| formula | method | interface energy [J/m^2] |
|---|---|---|
| RuB2 deposited on InAlAs2 (001) | ML-r2SCAN meta-GGA | 1.53 |
| V deposited on AlN (10-10) | ML-r2SCAN meta-GGA | 2.13 |
| Ti2AlN deposited on diamond (110) | ML-r2SCAN meta-GGA | 1.66 |
| Ti5Si3 deposited on GaN (000-1) | ML-r2SCAN meta-GGA | 0.45 |
| Rh2Sn on O-terminated diamond(110) | ML-r2SCAN meta-GGA | 2.01 |
| YIr2 deposited on BeTe (001) | ML-r2SCAN meta-GGA | 0.41 |
| Dy deposited on α-Ga2O3 (0001) | ML-r2SCAN meta-GGA | -7.02 |
| LaGa2 deposited on InP (110) | ML-r2SCAN meta-GGA | -0.08 |
| Sc3CoC4 deposited on CdSe (0001) | ML-r2SCAN meta-GGA | -1.30 |
| TiPt3 on Ge(001) | ML-r2SCAN meta-GGA | 0.54 |
| Ta3B4 deposited on Ge (111) | ML-r2SCAN meta-GGA | 1.69 |
| Ir2Si deposited on CdZnTe2 (110) | ML-r2SCAN meta-GGA | 1.19 |
| NiBi2 on 6H-SiC(0001) | ML-r2SCAN meta-GGA | 1.13 |
| TiOs on GaN(000-1) | ML-r2SCAN meta-GGA | 2.05 |
| TiAl on InAlP2(001) | ML-r2SCAN meta-GGA | 0.06 |
| LuSi deposited on AlN (000-1) | ML-r2SCAN meta-GGA | 1.89 |